Within ML-r2SCAN+rVV10 with HSE06 band edges, ZrO$_{2}$(101) (tetragonal zirconia structure) with an Al(111) overlayer is found to have a barrier height Φ$_{Bn}$ of 1.24 eV.

Within ML-GW (G₀W₀@HSE06), ScAgS$_{2}$ in P$\bar{4}$m2 is found to have an estimated bandgap of 3.48 eV.